Approximate values from a learned model (not calculations).

AgMg(110)/V-terminated VB2(0001)
functional: ML-r2SCAN+rVV10
remark: this method failed a lab check
work of separation: 3.15 J m-2

Ca(001)/TiN(110)
functional: ML-r2SCAN+rVV10
remark: this method failed a lab check
work of separation: 2.40 J m-2